Values estimated by a neural network for known or invented materials (not simulated directly).

When cubic NbIr$_{3}$(100)/cubic K$_{3}$AuO(110) is calculated with ML-r²SCAN+rVV10 (remark: this method failed a lab check), the W$_{sep}$ is 1.21 J/m2.
We ran ML-r²SCAN+rVV10 on hexagonal Si$_{3}$N$_{4}$(10$\bar{1}$0)/tetragonal Cs$_{2}$HgO$_{2}$(001) (remark: this method failed a lab check) and found that its W$_{sep}$ is 1.21 J/m2.